Machine-learning estimates, not calculations

estimated HSE06 run on monoclinic zirconium dioxide in P2_1/c, monoclinic, P_O-Fe_i associate (remark: shallow levels aren't counted) finished: (+8/+7) level relative to the valence band maximum = 0.85 eV
ML-estimated HSE06 run on zinc-blende Si0.5Ge0.5, N_Si-H_i associate, modeled as an ordered alloy finished: pair binding energy for EF at midgap (energy released on pairing) = 1.71 eV
ML-HSE06 run on diamond cubic silicon in Fd-3m, cubic, Ag_Si-Br_Si associate finished: pair binding energy for neutral pair from neutral constituents (energy released on pairing) = 2.61 eV
estimated HSE06 run on B4 zinc(II) oxide, S_O-Y_Zn associate finished: pair binding energy for (S_O-Y_Zn) (q = +1) from S_O (q = 0) + Y_Zn (q = +1) (energy released on pairing) = -0.18 eV
estimated HSE06 run on wurtzite aluminum nitride, Mn_Al-N_i associate (remark: shallow levels aren't counted) finished: (0/-1) level's depth below the conduction band minimum = 2.83 eV
ML-estimated HSE06 run on cubic diamond (carbon), Be_i-O_i associate finished: pair binding energy for neutral pair from neutral constituents (energy released on pairing) = 1.91 eV
surrogate HSE06 run on orthorhombic hafnia (HfO2) in Pca2_1, orthorhombic, C_O-S_O associate finished: pair binding energy for (C_O-S_O) (q = +6) from C_O (q = +6) + S_O (q = 0) (energy released on pairing) = 1.38 eV
ML-estimated HSE06 run on monoclinic gallium(III) oxide, Ga_O-Va_Ga associate (remark: shallow levels aren't counted) finished: (+5/+4) level relative to the valence band maximum = 0.62 eV
surrogate HSE06 run on cubic scandia, As_O-La_Sc associate (remark: shallow levels aren't counted) finished: (+3/+2) level relative to the valence band maximum = 2.1 eV
ML-r2SCAN run on rock-salt titanium monocarbide, vacancy-mediated vanadium diffusion on the titanium sublattice finished: migration barrier = 4.67 eV
surrogate HSE06 run on 2H-molybdenum disulphide in P6_3/mmc, hexagonal, Sr_Mo-Li_i associate (remark: shallow levels aren't counted) finished: (+1/0) level relative to the valence band maximum = 0.06 eV
estimated HSE06 run on cubic cerium dioxide, Na_Ce-C_i associate (remark: shallow levels aren't counted) finished: (+3/+1) level relative to the valence band maximum = 0.68 eV
estimated HSE06 run on HfSiO4 in I41/amd, In on Si's site next to interstitial Co (remark: shallow levels aren't counted) finished: (+2/+1) level relative to the valence band maximum = 1.5 eV
ML-predicted HSE06 run on bromellite (beryllia), Br_O-Re_Be associate (remark: shallow levels aren't counted) finished: (+4/+3) level relative to the valence band maximum = 1.52 eV
ML-estimated HSE06 run on HfZrO4 in Pc, Lu on Hf's site next to Sc on Hf's site, an ordered alloy finished: pair binding energy for (Lu_Hf-Sc_Hf) (q = -2) from Lu_Hf (q = -1) + Sc_Hf (q = -1) (energy released on pairing) = -0.16 eV
ML-HSE06 run on β-silicon nitride, K_Si-Mn_Si associate finished: pair binding energy for EF at midgap (energy released on pairing) = 0.29 eV